| Compound | Space group | Case | Functional | Result |
|---|---|---|---|---|
| In$_{14}$PTe$_{13}$ | R3 | - | ML-r²SCAN | shear modulus 9.9 GPa |
| Gd$_3$CuSnGeS$_8$ (100) | Pnma | from the bulk band edges | ML-HSE06 | ionization energy 5.82 eV |